Task: estimate the ML-r²SCAN result for As2 Ba1 Gd7 Pt4 (Cmcm).
Answer: C<sub>66</sub> 27 GPa

Task: estimate the ML-r²SCAN result for Al1 Ni5 Sc4 (P4/mmm).
Answer: C<sub>66</sub> 64 GPa

Q: What does ML-r2SCAN+rVV10 give for Ge4 K2 Pt3 (I4/mmm)?
A: The C<sub>66</sub> is 24 GPa.

Q: What does ML-r2SCAN+rVV10 give for C<sub>24</sub>H<sub>26</sub>N<sub>4</sub> (P-1)?
A: The C<sub>66</sub> is 6 GPa.